Neural-network predictions for materials that may not exist.

ML-HSE06 predicts that Te on Zn's site in Mg3ZnTe4 (P-43m) (remark: further charges may be stable) has a (0/+) CTL above the VBM of 0.7 eV.
ML-r2SCAN+rVV10 predicts that Ba4SnSb2Te3 (No. 10) has an estimated energy band gap of 0.3 eV.
ML-r2SCAN predicts that Ba3Hf2Cu2W2O14 (No. 113) has a conduction-band effective mass of 1.2 m₀.
ML-r2SCAN predicts that Li6Nb2Al3Cd3Mo8 (No. 156) has a bare plasma frequency ωpl of 3.0 eV.
ML-r2SCAN+U predicts that K3MgMn2F9 (No. 164) has a conduction-band effective mass of 0.5 m₀.
ML-r2SCAN gives MgAlCrO4(110) (No. 225) a surface energy per unit area of 1.9 J m-2.
ML-r2SCAN gives the Gd_Y + Y_Gd antisite pair in Tb2GdYP4 (No. 10) (charge: 0) an energy cost of swapping two nearby atoms of 0.0 eV.
ML-r2SCAN+rVV10 predicts that melt-quenched amorphous TiSi (atomic ratio Ti:Si = 11:89, 2.519 g/cm3) (remark: a learned potential made the glass) has a formation energy per atom of 0.2 eV atom⁻¹.